Properties predicted by machine learning (not simulated directly).

a-AlBiSe (atomic ratio Al:Bi:Se = 42:32:26) by ML-r2SCAN with HSE06's shift (remark: a learned potential made the glass; this method failed a lab check) -> predicted Tauc gap energy ET 1.15 eV
Ba3P2O2S6 (P-3m1), (11-20) surface by ML-r2SCAN meta-GGA -> valence band maximum below the vacuum level 5.36 eV
rhombohedral AlPdRhMg3Y3 (R-3m) by ML-r2SCAN meta-GGA -> shear modulus 27.8 GPa
tetragonal Li7O2Br3 (I4/mmm) by ML-r2SCAN meta-GGA -> conduction-band effective mass 0.46 m_e
interface between a-Be0.6Si0.4O2 and 1L-MoSe2 by ML-r2SCAN with hybrid band edges (remark: a learned potential made the glass; this method failed a lab check) -> conduction band offset (CBO, Be0.6Si0.4O2 relative to MoSe2) 2.58 eV
HfCdPo4Bi4Se4 (P31m), temperature: 300 by ML-r2SCAN+rVV10 -> mean κ_lat at room temperature with no phonon–isotope scattering (r2SCAN phonon BTE) 1.02 W/(m K)
Ca4Bi2Te (I-42d), at 300 K by ML-r2SCAN meta-GGA -> kL (no isotope scattering) 1.29 W/(m K)
triclinic ordered Rb3.5Na0.5ZnO3 (P-1), O_i by ML-HSE06 hybrid DFT (remark: further charges may be stable) -> (0/1-) thermodynamic transition level above the valence band edge 1.77 eV
Mo4Ge3Al5 (P4/nmm) by ML-r2SCAN meta-GGA -> ΔHf -0.29 eV/atom
AlV3Co9Tc4Pt3 (Pmmm) by ML-r2SCAN meta-GGA -> bulk modulus K 230 GPa
cubic TaTi3C4(111) surface (Pm-3m) by an ML model of the study of adsorption in HSE06 (starting from r2SCAN's structures) -> hydrogen adsorption energy calculated with the HSE06 hybrid functional -1.08 eV
hexagonal Sn5Rh6B2 (P-62m) by ML-r2SCAN meta-GGA -> predicted energy band gap 0.00 eV
triclinic C24H30Te2Se4 (P-1) by ML-r2SCAN+rVV10 -> conduction-band effective mass 2.20 m_e
β-Lu0.75In0.25ScO3/β-Al1.5In0.5O3 on β-Al1.5In0.5O3(010) by an ML model of a dielectric-dependent hybrid + SOC (remark: this method failed a lab check) -> band offset VBM(β-Lu0.75In0.25ScO3) − VBM(β-Al1.5In0.5O3) 0.72 eV
rhombohedral Zr3C2Se2(0001) surface (R-3m) by ML-r2SCAN+D4 -> surface energy σ 0.10 J m-2
HfSi on AlN(0001) by ML-r2SCAN meta-GGA -> interfacial energy 2.26 J m-2
triclinic Al3AgCs2F12 (P-1) by ML-HSE06 hybrid DFT -> predicted energy band gap 5.62 eV
monoclinic ordered Li0.5Na1.5IrO3 (C2/m) by ML-r2SCAN meta-GGA (remark: without LO-TO splitting) -> top zone-centre optical mode 620 cm^-1
C9H10N4O4 (P-1) by ML-r2SCAN+rVV10 -> conduction-band effective mass 7.2 m_e
monoclinic WAcO4Br (C2/m) by ML-HSE06 hybrid DFT -> predicted energy band gap 3.95 eV
tetragonal WO3(001)/hexagonal ZnO(11-20), coincidence cell 2 by ML-r2SCAN+rVV10 with HSE06 band edges -> band offset VBM(WO3) − VBM(ZnO) -1.51 eV
tetragonal ordered CdSn0.5Si0.5As2 (I-4), Tb_Cd by an ML model of the study of a defect (r2SCAN+rVV10, against HSE06's band edges) (remark: further charges may be stable) -> formation energy of the defect with the Fermi level at mid-gap, under growth conditions that favour it 1.56 eV
cubic TaNa3Se4 (I-43m) by ML-r2SCAN+rVV10 -> mh* 1.11 m_e
AlP(001) contacted by TiP by ML-r2SCAN meta-GGA -> interfacial energy 1.41 J m-2